Values estimated by a neural network for known or invented materials (not simulated directly).

Crystal; Symmetry; Case; Method; Remark; Result
Zn0.61Ge0.2Hf0.19O1.39 glass; -; -; ML-r²SCAN+rVV10; a learned potential made the glass; Young's modulus 98 GPa
orthorhombic NiAsS; Pmn21, No. 31; neutral arsenic monovacancy, As-rich chemical potentials; ML-r2SCAN; -; defect formation energy 1.31 eV
interface of Zn0.9375Mg0.0625Se with In0.5Al0.5P on GaAs(110); -; -; ML-HSE06 with spin–orbit coupling; this method failed a lab check; electron barrier from the first layer into the second 0.08 eV
hexagonal PdZn; P63/mmc, No. 194; (10-10) facet; ML-r2SCAN; -; work function 4.44 eV
rhombohedral K2SrBe2F8; R-3m, No. 166; -; ML-r2SCAN; -; energy of formation -3.61 eV per atom
trigonal NaCeTlAt4Cl2; P-31c, No. 163; -; ML-r²SCAN+rVV10; -; hole mass 1.19 m_e
K4ZrTiS6; R3; -; ML-r²SCAN+rVV10; -; mean electron mass 3.6 electron masses
rhombohedral Ni3H2O2; R-3m, No. 166; temperature: 300; ML-r²SCAN+rVV10; -; mean lattice thermal conductivity with one isotope of each element at 300 K by the Boltzmann equation in r2SCAN 17.7 W/(m K)
Mn4Fe11; P-1; neutral Fe vacancy, Fe-rich; ML-r2SCAN; -; defect formation energy 1.54 eV
Al0.44Na0.23Zr0.18Si0.15O1.435 glass; -; -; ML-r²SCAN with HSE06's shift; "a learned potential made the glass; this method failed a lab check"; predicted Tauc gap 5.73 eV
trigonal CdScUO6; P-31c, No. 163; -; ML-HSE06; -; predicted band gap 3.16 eV
monoclinic CaPb(PO4)2; C2/c, No. 15; -; ML-r2SCAN; -; mean linear thermal expansion at 300 K 10.5 ppm/K
Ca5Au3/SiGe(001) interface; -; -; ML-r²SCAN with HSE06 band edges; this method failed a lab check; electron barrier 0.37 eV
TiN(001)/BN(0001) (layered boron nitride type) interface; -; -; ML-r²SCAN+rVV10 with HSE06 band edges; -; electron barrier 1.50 eV
Al3Zn20Ni2O20; I4/m; -; ML-r2SCAN; -; energy of formation -1.59 eV per atom
orthorhombic InGaF4; Cmcm, No. 63; -; ML-r2SCAN; -; hole mass 1.92 m_e
tetragonal YSi3; I4/mmm, No. 139; -; ML-r2SCAN; without LO-TO splitting; top optical phonon 404 cm⁻¹
Mn2Ti2P2OF2; I4/mmm; -; ML-r2SCAN; -; mean linear thermal expansion at 300 K 12.4 ppm/K
monoclinic Cs2RbBAs2; C2/c, No. 15; cesium self-interstitial; ML-HSE06; further charges may be stable; transition level above valence band (+1/0) 1.98 eV
ScCrNbO6; P-31c; (10-10) surface, from the bulk band edges; ML-r²SCAN+U; -; ionization potential 6.35 eV
Bi3Fe electrode on a-ZrO2; -; -; ML-r2SCAN; a learned potential made the glass; unrelaxed work of separation 0.18 J/m²
rhombohedral MnLa2SnO6; R3, No. 146; at T = 300 K; ML-r²SCAN+U; -; isotopically pure lattice thermal conductivity 3.6 W/(m K)
rhombohedral Ca5Hg3O8; R-3m, No. 166; -; ML-r²SCAN+rVV10; -; shear modulus 29.1 GPa
monoclinic W2O5Cl2; C2/c, No. 15; -; ML-r²SCANh; -; predicted band gap 2.88 eV